Compound & Space group & Case & Method & Remark & Result \\
\hline
cubic Al$_6$Ca$_4$O$_{12}$Po & I-43m, #217 & neutral polonium-site vacancy, Po-rich & ML-r2SCAN & - & energy of formation 3.62 eV \\
orthorhombic TaClF$_8$ & Pcca, #54 & tantalum-site vacancy & ML-DD-RSH-CAM & further charges may be stable & (0/-1) defect level above the top of the valence band 4.41 eV \\
monoclinic SrTh$_4$As$_6$O$_{24}$ & Cc, #9 & migration of the arsenic vacancy, ion charge: 2, path: the easiest & ML-r²SCAN on a learned potential's paths & - & diffusion energy barrier 1.74 eV \\
a-SiZrON (39.2 at.% Si, 1.2 at.% Zr, 17.3 at.% O and 42.3 at.% N) & - & - & ML-r²SCAN+rVV10 & a learned potential made the glass & mass density (ρ) 3.00 g/cc \\
a-B$_{0.576}$N$_{0.424}$:H (8 at.% H, 2.975 g/cm3) & - & - & ML-r²SCAN+rVV10 & a learned potential made the glass & elastic modulus (E) 520 GPa \\
rhombohedral PbK$_8$O$_6$ & R-3, #148 & - & ML-r2SCAN & - & m$_e$* 0.51 m_0 \\
monolayer MoSe2 on Tl(0001) & - & - & ML-r²SCAN+rVV10 with HSE06 band edges & this method failed a lab check & φ$_{Bn}$ 0.36 eV \\
amorphous Sn16Se45Te39 & - & - & ML-r²SCAN with HSE06's shift & a learned potential made the glass; this method failed a lab check & predicted Tauc optical gap 0.79 eV \\
amorphous In52Ga31Ba17 oxide & - & - & ML-r²SCAN+rVV10 & a learned potential made the glass & mass density (ρ) 6.07 g/cc \\
corundum-structured In$_2$O$_3$(0001) with an Al(001) overlayer & - & - & ML-r²SCAN+rVV10 with HSE06 band edges & - & φ$_{Bn}$ -0.74 eV \\
orthorhombic Al$_4$PtSr & Pmma, #51 & - & ML-r2SCAN & - & modulus of rigidity 49 GPa \\
a-Se-Sb-Ge (11 at.% Sb and 10 at.% Ge, balance Se) & - & - & ML-r²SCAN+D3 & a learned potential made the glass & energy of formation -0.06 eV/atom \\